{"formula": "beryllium carbide (Be2C)", "sg": "P63mc, hexagonal", "xc": "ML-r2SCAN meta-GGA", "effective mass (holes) [m_0]": 0.56}
{"formula": "Ti2Ca3Ga3", "sg": "Pmmm, orthorhombic", "xc": "ML-r2SCAN meta-GGA", "Drude plasma frequency [eV]": 2.34}